Within ML-r2SCAN+rVV10 with HSE06 band edges, a PdSi (101)/ZnSe (110) stack (remark: this method failed a lab check) is found to have a Schottky barrier Φp of 1.27 eV.
CuMnGaSe3 (#8) was studied in ML-DFT (r2SCAN), where its hole DOS mass mdh equals 1.88 m0.